Output of a DFT surrogate for real and hypothetical materials (not first-principles results):

When Sn7GeSe11 [Pm, monoclinic] is calculated with ML-HSE06 hybrid DFT, the predicted energy gap is 0.21 eV.
When an Y3GaTe3(100) slab [P2_1/m, monoclinic] is calculated with ML-DFT (PBEsol), the work function φ is 4.25 eV.